Formula & Symmetry & Method & Result \\
\hline
Co5Ga3 & P63/mcm & ML-DFT-r2SCAN & direction-averaged coefficient of linear thermal expansion (CLTE) at 300 K 14.1 ×10⁻⁶ K⁻¹ \\
AlMn$_{6}$Rh & Amm2 & ML-DFT-r2SCAN & direction-averaged coefficient of linear thermal expansion (CLTE) at 300 K 13.6 ×10⁻⁶ K⁻¹ \\
Ca$_{4}$GaRh$_{3}$ & R$\bar{3}$m & ML-r²SCAN, quasi-harmonic to first order & r²SCAN orientation-averaged coefficient of linear thermal expansion at 300 K 15.3 ×10⁻⁶ K⁻¹ \\
B4MoW & R3m & ML-DFT-r2SCAN & direction-averaged coefficient of linear thermal expansion (CLTE) at 300 K 4.9 ×10⁻⁶ K⁻¹ \\
BiP$_{3}$Sn & Ia$\bar{3}$ & ML-r²SCAN+rVV10, quasi-harmonic to first order & r²SCAN orientation-averaged coefficient of linear thermal expansion at 300 K 9.9 ×10⁻⁶ K⁻¹ \\
Co$_{10}$Fe$_{2}$La$_{4}$Rh$_{2}$Sn$_{5}$ & C2/m & ML-r²SCAN, quasi-harmonic to first order & r²SCAN orientation-averaged coefficient of linear thermal expansion at 300 K 11.9 ×10⁻⁶ K⁻¹ \\
Ba$_{2}$GaGe$_{2}$Li & Ibam & ML-r²SCAN+rVV10, quasi-harmonic to first order & r²SCAN orientation-averaged coefficient of linear thermal expansion at 300 K 17.2 ×10⁻⁶ K⁻¹ \\
Te2Mo9Se12 & P63/mmc & ML-r²SCAN, quasi-harmonic to first order & r²SCAN orientation-averaged coefficient of linear thermal expansion at 300 K 9.8 ×10⁻⁶ K⁻¹ \\
YGe & Cmcm & ML-DFT-r2SCAN & direction-averaged coefficient of linear thermal expansion (CLTE) at 300 K 11.1 ×10⁻⁶ K⁻¹ \\
Ce$_{2}$Se$_{3}$Sn & Fddd & ML-DFT-r2SCAN & direction-averaged coefficient of linear thermal expansion (CLTE) at 300 K 13.8 ×10⁻⁶ K⁻¹ \\
BeCrO$_{4}$ (beryllium chromate) & P3$_{1}$21 & ML-r²SCAN, quasi-harmonic to first order & r²SCAN orientation-averaged coefficient of linear thermal expansion at 300 K 17.1 ×10⁻⁶ K⁻¹ \\
AsIrSb & P2$_{1}$/c & ML-r²SCAN, quasi-harmonic to first order & r²SCAN orientation-averaged coefficient of linear thermal expansion at 300 K 6.4 ×10⁻⁶ K⁻¹ \\
AsNi$_{5}$Sc & P4/mmm & ML-r²SCAN, quasi-harmonic to first order & r²SCAN orientation-averaged coefficient of linear thermal expansion at 300 K 12.0 ×10⁻⁶ K⁻¹ \\
Ga$_{2}$O$_{5}$Zn$_{2}$ & Pmc2$_{1}$ & ML-r²SCAN+U & direction-averaged coefficient of linear thermal expansion (CLTE) at 300 K 4.7 ×10⁻⁶ K⁻¹ \\
Mg2Sc3AlS8 & R-3m & ML-r²SCAN+rVV10 & direction-averaged coefficient of linear thermal expansion (CLTE) at 300 K 7.0 ×10⁻⁶ K⁻¹ \\
Mg$_{2}$Sn (magnesium stannide) & R$\bar{3}$ & ML-DFT-r2SCAN & direction-averaged coefficient of linear thermal expansion (CLTE) at 300 K 16.5 ×10⁻⁶ K⁻¹ \\
FeNiB2 & P21/m & ML-r²SCAN, quasi-harmonic to first order & r²SCAN orientation-averaged coefficient of linear thermal expansion at 300 K 8.4 ×10⁻⁶ K⁻¹ \\
AgPd$_{2}$Sr$_{4}$ & Cm & ML-r²SCAN, quasi-harmonic to first order & r²SCAN orientation-averaged coefficient of linear thermal expansion at 300 K 17.2 ×10⁻⁶ K⁻¹ \\
Cu$_{4}$Sc & I4/m & ML-r²SCAN, quasi-harmonic to first order & r²SCAN orientation-averaged coefficient of linear thermal expansion at 300 K 15.3 ×10⁻⁶ K⁻¹ \\
ordered Rb$_{2}$Ba$_{0.5}$Ca$_{1.5}$Nb$_{3}$FeO$_{12}$ & P$\bar{1}$ & ML-DFT-r2SCAN & direction-averaged coefficient of linear thermal expansion (CLTE) at 300 K 12.0 ×10⁻⁶ K⁻¹ \\
YSb (yttrium antimonide) & Fm$\bar{3}$m & ML-r²SCAN+rVV10 & direction-averaged coefficient of linear thermal expansion (CLTE) at 300 K 9.7 ×10⁻⁶ K⁻¹ \\
PdSe$_{2}$ (palladium diselenide) & R3m & ML-r²SCAN+rVV10 & direction-averaged coefficient of linear thermal expansion (CLTE) at 300 K 9.6 ×10⁻⁶ K⁻¹ \\
Al3ZnPd2 & P1 & ML-DFT-r2SCAN & direction-averaged coefficient of linear thermal expansion (CLTE) at 300 K 12.5 ×10⁻⁶ K⁻¹ \\
CeNi$_{5}$ & P6/mmm & ML-DFT-r2SCAN & direction-averaged coefficient of linear thermal expansion (CLTE) at 300 K 10.8 ×10⁻⁶ K⁻¹ \\